Learned estimates of DFT results for known or invented materials

* CsAg₇S₄ (P4/n), at 300 kelvin: ML-DFT (r2SCAN) phonon thermal conductivity of the isotopically pure crystal 0.34 W m-1 K-1